Machine-learning estimates, not calculations

ML-estimated HSE06 gives the Li_Mo-N_S complex in 2H-MoS2 [P63/mmc] a binding energy of the pair in charge state 0 of 0.74 eV.
estimated HSE06 predicts that the 1NN complex of W at a site normally held by Hf with the B_Hf substitutional defect in monoclinic HfO2 has a stabilization energy of the pair in B_Hf(+1) + W_Hf(+2) → B_Hf–W_Hf(+3) of 0.25 eV.
ML-HSE06 gives the Sr_Hf substitutional defect next to the N interstitial in hafnon, HfSiO4 a binding energy (attraction positive) for Sr_Hf(0) + N_i(+2) → Sr_Hf–N_i(+2) of 1.93 eV.
ML-HSE06 predicts that a nearest-neighbor pair of a Cu_i interstitial and Bi on the C site in diamond has a neutral complex dissociation energy of 2.06 eV.
ML-predicted HSE06 gives the C_N-Sn_Si pair in β-Si3N4 [P63/m] a binding energy for E_F pinned at the conduction band's bottom of -1.09 eV.
ML-HSE06 predicts that the first-neighbour pair formed by substitutional Cl on the C site and one K atom in place of a host C atom in 4H-SiC has a binding energy associated with Cl_C(+2) + K_C(-2) → Cl_C–K_C(0) of 3.23 eV.
ML-HSE06 gives Zr on In's site next to a vacancy of P in zinc-blende InP a binding energy with pair and constituents neutral of 0.87 eV.
ML-HSE06 predicts that the nearest-neighbour pair of the O interstitial and F occupying one O site in MgO [Fm-3m] has a neutral-state association energy of 2.83 eV.
surrogate HSE06 gives a single Cu atom replacing Si immediately neighbouring one Mg atom in place of a host Si atom in alpha-quartz SiO2 an energy gain upon Cu_Si(-2) + Mg_Si(-2) → Cu_Si–Mg_Si(-4) of -1.97 eV.
ML-estimated HSE06 gives an interstitial H atom paired with Be at a site normally held by Si at nearest-neighbour distance in diamond cubic Si a binding energy (positive if they attract) (between neutral defects) of 2.54 eV.
surrogate HSE06 gives As on Ga's site next to interstitial vanadium (V, which isn't a vacancy) in zinc-blende GaP [F-43m] an E$_b$ for $\mathrm{As_{Ga}}^{0}$ + $\mathrm{vanadium_{i}}^{+1}$ -> ($\mathrm{As_{Ga}}$-$\mathrm{vanadium_{i}}$)$^{+1}$ (isolated defects minus complex) of 0.91 eV.
ML-HSE06 predicts that Mn occupying one Al site as a nearest neighbour of one Cr atom in an interstitial position in wurtzite AlN has a binding energy for all-neutral constituents of 3.12 eV.